Surrogate-model predictions for known or invented materials (not simulated directly):

HfTa(PO$_4$)$_3$ (R3c) by ML-r2SCAN → mean LO phonon frequency ω$_{LO}$ 83.6 meV
InGaO$_3$ (P6$_3$/mmc) by ML-r2SCAN → mean LO phonon frequency ω$_{LO}$ 69.2 meV
ZnInSiP3 (P2) by ML-r2SCAN → mean LO phonon frequency ω$_{LO}$ 42.2 meV
ordered Mg$_{0.5}$Cd$_{0.25}$Zn$_{0.25}$S (I$\bar{4}$2m) by ML-r2SCAN → mean LO phonon frequency ω$_{LO}$ 43.0 meV
ordered Hg$_{0.5}$Mg$_{0.5}$S (Cm) by ML-r2SCAN → mean LO phonon frequency ω$_{LO}$ 27.2 meV
Y2NCl3 (C2/m) by ML-r2SCAN → mean LO phonon frequency ω$_{LO}$ 44.4 meV
AgAlSnTe$_4$ (I$\bar{4}$) by ML-r2SCAN+rVV10 and r2SCAN → mean LO phonon frequency ω$_{LO}$ 20.7 meV
Ca2Al6O11 (C2/m) by ML-r2SCAN → mean LO phonon frequency ω$_{LO}$ 71.4 meV
Ba$_2$BiAlSe$_5$ (Pnma) by ML-r2SCAN → mean LO phonon frequency ω$_{LO}$ 19.3 meV
C$_2$H$_4$CdIN$_5$ (P2$_1$/c) by ML-r2SCAN+rVV10 and r2SCAN → mean LO phonon frequency ω$_{LO}$ 27.1 meV
KHSO$_4$ (P1) by ML-r2SCAN → mean LO phonon frequency ω$_{LO}$ 45.8 meV
ordered Y$_2$Hf$_{1.875}$Zr$_{0.125}$O$_7$ (R$\bar{3}$m) by ML-r2SCAN → mean LO phonon frequency ω$_{LO}$ 68.0 meV
AgIn$_5$S$_4$Se$_4$ (P$\bar{4}$2m) by ML-r2SCAN+rVV10 and r2SCAN → mean LO phonon frequency ω$_{LO}$ 24.5 meV
CdGa$_2$S$_4$ (I$\bar{4}$) by ML-r2SCAN+rVV10 and r2SCAN → mean LO phonon frequency ω$_{LO}$ 34.6 meV
BiAsSeS$_{10}$ (Pmc2$_1$) by ML-r2SCAN+rVV10 and r2SCAN → mean LO phonon frequency ω$_{LO}$ 20.7 meV
ordered Ba$_{0.5}$Ca$_{0.5}$O (Pna2$_1$) by ML-r2SCAN → mean LO phonon frequency ω$_{LO}$ 52.9 meV
Sr$_9$Ca$_{17}$ZnO$_{27}$ (R3m) by ML-r2SCAN → mean LO phonon frequency ω$_{LO}$ 60.5 meV
Ba2CaSnSe4 (P2/m) by ML-r2SCAN+rVV10 and r2SCAN → mean LO phonon frequency ω$_{LO}$ 19.2 meV
TlSmS$_2$ (R$\bar{3}$m) by ML-r2SCAN+rVV10 and r2SCAN → mean LO phonon frequency ω$_{LO}$ 28.2 meV
KAl$_3$(TeO$_4$)$_2$(OH)$_6$ (R$\bar{3}$m) by ML-r2SCAN → mean LO phonon frequency ω$_{LO}$ 71.6 meV
Ca(OH)Br (Pnma) by ML-r2SCAN → mean LO phonon frequency ω$_{LO}$ 37.0 meV
Pb$_5$Hf$_4$CO$_{15}$ (Cm) by ML-r2SCAN → mean LO phonon frequency ω$_{LO}$ 51.4 meV
Ga4Si2Ag4PbS14 (Cc) by ML-r2SCAN → mean LO phonon frequency ω$_{LO}$ 21.8 meV
Ti3Ga2PtPbAu2 (F-43m) by ML-r2SCAN → mean LO phonon frequency ω$_{LO}$ 25.6 meV